Rough figures, taken from calculations and perturbed at random

[approximate HSE06] beta-gallium oxide, Zn atom occupying a Ga lattice site complexed with an Al atom occupying a Ga lattice site: transition level above valence band (+1/0) = 0.93 eV
[approximate HSE06] monoclinic HfO2 (P21/c), In on Hf's site next to Ta on Hf's site: transition level above valence band (+1/0) = 0.11 eV